Estimated by a model fitted to DFT

Compound & Functional & Separation work [J m⁻²] \\
\hline
hexagonal Cr$_{2}$AlC(0001)/tetragonal CuAu(001) & estimated r²SCAN+rVV10 & 3.9 \\
AuCu3-type TmIn$_{3}$(111)/cubic YH$_{2}$(111) & estimated r²SCAN+rVV10 & 1.6 \\
cubic YP(100)/cubic ZrRh$_{3}$(100) & estimated r²SCAN+rVV10 & 4 \\
hexagonal Ru$_{2}$B$_{3}$(10$\bar{1}$0)/orthorhombic Pd$_{2}$B(010) & estimated r²SCAN+rVV10 & 3.3 \\